## GaAg2Pd3 (P4/mmm)
ML-r2SCAN results
imaginary part of the relative permittivity at 633 nm: 14.0

## NiFe8Mn7Li8F48 (Immm)
ML-r2SCAN+U results
Debye temperature from the mean lattice vibrational frequency: 541 K

## IrTaSe (P-62m)
ML-r2SCAN results
width of the photon-energy range with hyperbolic dispersion: 0.000 eV

## Bi3GdBa4O12 (Im-3m)
ML-r2SCAN results
product of resistivity and mean free path: 51.5 ×10⁻¹⁶ Ω m²

## Pd4Ru (I4/m)
ML-r2SCAN results
elastic modulus c12: 157 GPa

## SrVNO3F2 (P6_3)
ML-r2SCAN+U shifted to the HSE06 gap results
ordinary index no at 589 nm (E ⊥ c): 1.86

## Sr2P7I (P2_1/m)
ML-r2SCAN+rVV10 results
transverse speed of sound: 2.22 km s⁻¹

## Ni2CuTaSbO8 (C2/c)
ML-r2SCAN results
gap to the next-higher conduction band in the same spin channel: 0.04 eV